Machine-learning estimates, not calculations

crystal; symmetry; case; functional; result
θ-Al2O3; C2/m; Sn_Al-H_i pair; ML-predicted HSE06; fixed-charge binding energy (q = +2) -0.55 eV
HfO2; Pca21; extra, interstitial Be atom beside Al at a Hf site; ML-predicted HSE06; charge-conserving binding energy for Al_Hf(-1) + Be_i(-2) → Al_Hf–Be_i(-3) 0.06 eV